Machine-learning estimates for real and hypothetical materials (not first-principles results):

ML-r2SCAN+U run on MnRaF6 (space group R-3m) finished: distance to the next conduction band of its spin = 0.0 eV
ML-r2SCAN meta-GGA run on Pu2H4Se (space group R-3m) finished: electron mass (in the ab plane) = 6 m_e